Task: estimate the ML-r²SCAN result for BaPdIn<sub>2</sub>Al in I4mm, No. 107.
Answer: predicted band gap 0.0 eV

Task: estimate the ML-r2SCAN+rVV10 result for TlBrCl<sub>2</sub> in Cmcm, No. 63.
Answer: hole effective mass 1.5 mₑ